Estimated by a model fitted to DFT

rhombohedral SrZrN2 (10-14) on a tetragonal NiF2 (100) substrate by ML-r²SCAN+rVV10 → ideal work of separation (W_sep) 0.8 J m-2
tetragonal Nb4O5 (100) on an orthorhombic CaZrO3 (001) substrate by ML-r²SCAN+rVV10 (remark: this method failed a lab check: work of separation) → ideal work of separation (W_sep) 2.5 J m-2
CsCl-type LiTl (110) on a fluorite-type PrH2 (111) substrate by ML-r²SCAN+rVV10 → ideal work of separation (W_sep) 1 J m-2
tetragonal BaTe3 (100) on a rhombohedral Sr2NI (10-14) substrate by ML-r²SCAN+rVV10 → ideal work of separation (W_sep) 0.6 J m-2
tetragonal TiGa3 (101) on an orthorhombic Pt2Ge3 (100) substrate by ML-r²SCAN+rVV10 → ideal work of separation (W_sep) 2.9 J m-2
tetragonal MoO2 (001) on a cubic Lu2Ti2O7 (100) substrate by ML-r²SCAN+rVV10 (remark: this method failed a lab check: work of separation) → ideal work of separation (W_sep) 1.9 J m-2
hexagonal Dy (0001) on a hexagonal Ru7B3 (0001) substrate by ML-r²SCAN+rVV10 → ideal work of separation (W_sep) 4.7 J m-2
I-4 Ni3P(110) on P-6m2 TaN(10-10) by ML-r²SCAN+rVV10 → ideal work of separation (W_sep) 1.7 J m-2
orthorhombic Mo2C (010) on an antifluorite Be2C (111) substrate by ML-r²SCAN+rVV10 (remark: this method failed a lab check: work of separation) → ideal work of separation (W_sep) 2.6 J m-2
fcc Al (111) on a cubic Pd3Sn (100) substrate by ML-r²SCAN+rVV10 → ideal work of separation (W_sep) 4.2 J m-2
fcc Ac (100) on an orthorhombic FeAl3Si2 (001) substrate by ML-r²SCAN+rVV10 → ideal work of separation (W_sep) 2.4 J m-2
hexagonal Mg (0001) on a monoclinic Ir4Si5 (100) substrate by ML-r²SCAN+rVV10 → ideal work of separation (W_sep) 2.1 J m-2
tetragonal TiGa3 (112) on a TiO2 (112) (I4_1/amd) substrate by ML-r²SCAN+rVV10 (remark: this method failed a lab check: work of separation) → ideal work of separation (W_sep) 1.2 J m-2
trigonal Pr2O3 (0001) on a monoclinic MgGeO3 (11-1) substrate by ML-r²SCAN+rVV10 → ideal work of separation (W_sep) 1.4 J m-2
marcasite-type CuSe2 (010) on a cubic HfO2 (111) substrate by ML-r²SCAN+rVV10 (remark: this method failed a lab check: work of separation) → ideal work of separation (W_sep) 0.3 J m-2
R3m NiS(02-21) on Cmcm TiSi2(010) by ML-r²SCAN+rVV10 → ideal work of separation (W_sep) 3.1 J m-2
P-3m1 Ta2C(0001) on I4/mmm Gd2BiO2(001) by ML-r²SCAN+rVV10 → ideal work of separation (W_sep) 3.1 J m-2
Pnma TiB(001) on I-4 ZnIn2Te4(100) by ML-r²SCAN+rVV10 (remark: this method failed a lab check: work of separation) → ideal work of separation (W_sep) 1.8 J m-2
hexagonal Hf5Ge3 (10-10) on an orthorhombic BaAu2P4 (001) substrate by ML-r²SCAN+rVV10 (remark: this method failed a lab check: work of separation) → ideal work of separation (W_sep) 3.4 J m-2
tetragonal Nb4O5 (100) on a trigonal Ho2O2Se (0001) substrate by ML-r²SCAN+rVV10 (remark: this method failed a lab check: work of separation) → ideal work of separation (W_sep) 2.3 J m-2
hexagonal K3Sb (10-10) on a hexagonal AlN (0001)A substrate by ML-r²SCAN+rVV10 → ideal work of separation (W_sep) 1.1 J m-2
hexagonal V2AlC (0001) on a cubic Nb3Pt (111) substrate by ML-r²SCAN+rVV10 → ideal work of separation (W_sep) 4.6 J m-2
hexagonal MgB2 (10-11) on a hexagonal Sc2O2S (0001) substrate by ML-r²SCAN+rVV10 (remark: this method failed a lab check: work of separation) → ideal work of separation (W_sep) 0.9 J m-2
tetragonal Bi2O2Te (112) on a trigonal MgI2 (0001) substrate by ML-r²SCAN+rVV10 → ideal work of separation (W_sep) 0.2 J m-2